All results below come from a machine-learned surrogate that estimates what the named method would give; none is a calculation or measurement. Some random noise has been added.

Within ML-predicted HSE06, the neutral-state binding energy for As on the Ti sublattice in the first coordination shell of interstitial S in TiO2 (I41/amd) comes to 2.47 eV.
The binding energy (energy released when two neutral defects form a neutral pair) obtained with ML-predicted HSE06 for the 1NN complex of an interstitial W atom with the vanadium interstitial in AlN (P63mc) is about 2.4 eV.
If you need the defect-defect binding energy for a pair of adjacent defects in WS2 (P63/mmc) comprising the W vacancy and one P atom in place of a host S atom (remark: all defects neutral), ML-predicted HSE06 gives 0.76 eV.
Turning to the first-neighbour pair formed by Fe on the Sc sublattice and F substituting for O in Sc2O3, the ML-predicted HSE06 binding energy (energy released when two neutral defects form a neutral pair) amounts to 1.35 eV.
When F on the Te sublattice paired with Au at an interstitial site at nearest-neighbour distance in zinc-blende ZnTe is treated with ML-predicted HSE06, the neutral complex binding energy is 2.3 eV.
At the ML-predicted HSE06 level, the binding energy (energy released when two neutral defects form a neutral pair) for the Bi_O substitutional defect immediately neighbouring H on the O sublattice in HfSiO4 is -0.02 eV.
